sillenite-type Bi12GeO20(110)/rhombohedral BaSnF6(01-12) heterointerface / ML-r2SCAN+rVV10 with HSE06 band edges / valence offset (film less substrate) 4.3 eV
tetragonal BiOF(001)/wurtzite-stannite Cu2CdSiSe4(010) heterointerface / ML-r2SCAN+rVV10 with HSE06 band edges / valence offset (film less substrate) -2.4 eV
cubic ZnSe(110)/cubic Ba2MgWO6(110) heterointerface, fit 2 / ML-r2SCAN+rVV10 with HSE06 band edges / valence offset (film less substrate) 2.1 eV
rhombohedral CuInO2(11-20)/cubic BP(111)A heterointerface, fit 2 / ML-r2SCAN+rVV10 with HSE06 band edges / valence offset (film less substrate) -0.8 eV